Approximate values from a learned model for possibly hypothetical materials (not simulated directly)

Within ML-r2SCAN with HSE06 band edges, substitutional N on the O site (N_O) in stannic oxide (SnO2) [P4_2/mnm] (at the chemical potential limit most favorable to the defect) (remark: further charges may be stable) is found to have a formation energy with Fermi level in mid gap of 2.78 eV.
Within an ML model of the study of a defect (r2SCAN+rVV10, against HSE06's band edges, with one trapped carrier's self-interaction removed), substitutional Ni on the Se site (Ni_Se) in In2TeSe4 [I4/m] (remark: further charges may be stable) is found to have a defect's formation energy in mid-gap, under the growth that favours it of 2.18 eV.
A Cs interstitial defect (Cs_i) in barium orthogermanate (Ba2GeO4) [P2_1/c] (at the chemical potential limit most favorable to the defect) was studied in ML-r2SCAN with HSE06 band edges (remark: further charges may be stable), where its formation energy with Fermi level in mid gap equals 2.72 eV.
Ni on Bi's site in SrBi2Ta2O9 [Cmc21] was studied in an ML model of the study of a defect (r2SCAN, against HSE06's band edges) (remark: further charges may be stable), where its defect's formation energy in mid-gap, under the growth that favours it equals 1.63 eV.
Substitutional Y on the Cu site (Y_Cu) in Cu2BeSiSe4 [I-42m] (at the chemical potential limit most favorable to the defect) was studied in ML-r2SCAN with HSE06 band edges (remark: further charges may be stable), where its formation energy with Fermi level in mid gap equals 3.60 eV.
Within ML-r2SCAN with HSE06 band edges, a vacancy on the K sublattice (V_K) in KSc(CO3)2 [C2/m] (at the chemical potential limit most favorable to the defect) (remark: further charges may be stable) is found to have a formation energy with Fermi level in mid gap of 0.02 eV.
Substitutional Cd on the In site (Cd_In) in ordered In0.5Al0.5N [Pmc2_1] was studied in an ML model of the study of a defect (r2SCAN, against HSE06's band edges) (remark: further charges may be stable), where its defect's formation energy in mid-gap, under the growth that favours it equals 1.68 eV.
Within an ML model of the study of a defect (r2SCAN, against HSE06's band edges), a Sn interstitial defect (Sn_i) in bismuth oxytelluride (Bi2O2Te) [I4/mmm] (remark: further charges may be stable) is found to have a defect's formation energy in mid-gap, under the growth that favours it of 3.48 eV.
Within ML-r2SCAN+rVV10 with HSE06 band edges, substitutional Se on the As site (Se_As) in silicon arsenide (SiAs) [C2/m] (at the chemical potential limit most favorable to the defect) (remark: further charges may be stable) is found to have a formation energy with Fermi level in mid gap of 0.94 eV.
Within ML-r2SCAN+rVV10 with HSE06 band edges, substitutional Si on the Ga site (Si_Ga) in CuGa2AsTe2 [I-4m2] (at the chemical potential limit most favorable to the defect) (remark: further charges may be stable) is found to have a formation energy with Fermi level in mid gap of 0.80 eV.
A vacancy on the Ba sublattice (V_Ba) in Ba2ZrSbO6 [R3] (at the chemical potential limit most favorable to the defect) was studied in ML-r2SCAN with HSE06 band edges (remark: further charges may be stable), where its formation energy with Fermi level in mid gap equals -0.64 eV.
Within ML-r2SCAN+rVV10 with HSE06 band edges, B on Se's site in BaInAlSe4 [P4/nbm] (in the growth that favours it most) (remark: further charges may be stable) is found to have a formation energy with Fermi level in mid gap of 3.92 eV.
Within ML-r2SCAN with HSE06 band edges, Co on Zn's site in ZnGeAs2 [I-42d] (in the growth that favours it most) (remark: further charges may be stable) is found to have a formation energy with Fermi level in mid gap of 0.86 eV.
Within an ML model of the study of a defect (r2SCAN, against HSE06's band edges, with one trapped carrier's self-interaction removed), a H interstitial defect (H_i) in Mg15SnTe16 [I-43m] (remark: further charges may be stable) is found to have a defect's formation energy in mid-gap, under the growth that favours it of 1.14 eV.
Within ML-r2SCAN with HSE06 band edges, substitutional Sb on the Pu site (Sb_Pu) in CsPuTe2 [R-3m] (at the chemical potential limit most favorable to the defect) (remark: further charges may be stable) is found to have a formation energy with Fermi level in mid gap of 0.89 eV.
Within ML-r2SCAN+rVV10 with HSE06 band edges, substitutional Ge on the As site (Ge_As) in ordered Ca3SbAs0.5P0.5 [P2_1/c] (at the chemical potential limit most favorable to the defect) (remark: further charges may be stable) is found to have a formation energy with Fermi level in mid gap of 1.13 eV.
Interstitial B in Tl3SbSe3 [R3m] (in the growth that favours it most) was studied in ML-r2SCAN+rVV10 with HSE06 band edges (remark: further charges may be stable), where its formation energy with Fermi level in mid gap equals 2.22 eV.
Substitutional Cl on the O site (Cl_O) in RbDyO2 [R-3m] (at the chemical potential limit most favorable to the defect) was studied in ML-r2SCAN with HSE06 band edges (remark: further charges may be stable), where its formation energy with Fermi level in mid gap equals 1.87 eV.
Within ML-r2SCAN+rVV10 with HSE06 band edges, substitutional Nb on the W site (Nb_W) in tungsten diselenide (WSe2) [P6_3/mmc] (at the chemical potential limit most favorable to the defect) (remark: further charges may be stable) is found to have a formation energy with Fermi level in mid gap of -0.42 eV.
Within ML-r2SCAN with HSE06 band edges, Al on V's site in BaSr2V2O8 [R-3m] (in the growth that favours it most) (remark: further charges may be stable) is found to have a formation energy with Fermi level in mid gap of 0.83 eV.
A H interstitial defect (H_i) in ZnSn2O5 [Cmcm] (at the chemical potential limit most favorable to the defect) was studied in ML-r2SCAN with HSE06 band edges (remark: further charges may be stable), where its formation energy with Fermi level in mid gap equals -0.61 eV.
A vacancy on the In sublattice (V_In) in ZrIn21Ga7Se45 [Fdd2] (at the chemical potential limit most favorable to the defect) was studied in ML-r2SCAN+rVV10 with HSE06 band edges (remark: further charges may be stable), where its formation energy with Fermi level in mid gap equals 1.53 eV.
Within ML-r2SCAN with HSE06 band edges, substitutional S on the O site (S_O) in lutetium pyrosilicate (Lu2Si2O7) [C2/m] (at the chemical potential limit most favorable to the defect) (remark: further charges may be stable) is found to have a formation energy with Fermi level in mid gap of 1.43 eV.
Within ML-r2SCAN+rVV10 with HSE06 band edges, substitutional Cl on the S site (Cl_S) in Hf2TiS6 [C2/m] (at the chemical potential limit most favorable to the defect) (remark: further charges may be stable) is found to have a formation energy with Fermi level in mid gap of -0.29 eV.
Substitutional Li on the Be site (Li_Be) in MgBe2S3 [Cc] (at the chemical potential limit most favorable to the defect) was studied in ML-r2SCAN with HSE06 band edges (remark: further charges may be stable), where its formation energy with Fermi level in mid gap equals 0.06 eV.
Bi on S's site in Cu2ZnGeSe2S2 [Pmn21] (in the growth that favours it most) was studied in ML-r2SCAN with HSE06 band edges (remark: further charges may be stable), where its formation energy with Fermi level in mid gap equals 2.10 eV.
Within ML-r2SCAN with HSE06 band edges, interstitial Sr (Sr_i) in ordered Ba0.5Sr0.5Lu2S4 [R3] (at the chemical potential limit most favorable to the defect) (remark: further charges may be stable) is found to have a formation energy with Fermi level in mid gap of 0.70 eV.
A Ni interstitial defect (Ni_i) in ordered CdGeAs0.5P1.5 [C2] was studied in an ML model of the study of a defect (r2SCAN, against HSE06's band edges) (remark: further charges may be stable), where its defect's formation energy in mid-gap, under the growth that favours it equals 1.81 eV.
A vacancy on the Pt sublattice (V_Pt) in BaZnPtTe3 [P2_1/m] (at the chemical potential limit most favorable to the defect) was studied in ML-r2SCAN with HSE06 band edges (remark: further charges may be stable), where its formation energy with Fermi level in mid gap equals 0.88 eV.
Substitutional Ta on the Mo site (Ta_Mo) in molybdenum(VI) oxide (MoO3) [Pna2_1] (at the chemical potential limit most favorable to the defect) was studied in ML-r2SCAN with HSE06 band edges (remark: further charges may be stable), where its formation energy with Fermi level in mid gap equals 1.49 eV.
Within ML-r2SCAN with HSE06 band edges, Mn on Al's site in Sr6Y2Al4O15 [C2] (in the growth that favours it most) (remark: further charges may be stable) is found to have a formation energy with Fermi level in mid gap of 0.75 eV.
Within ML-r2SCAN with HSE06 band edges, a vacancy on the Mn sublattice (V_Mn) in MgMn2As2 [P-3m1] (at the chemical potential limit most favorable to the defect) (remark: further charges may be stable) is found to have a formation energy with Fermi level in mid gap of 0.15 eV.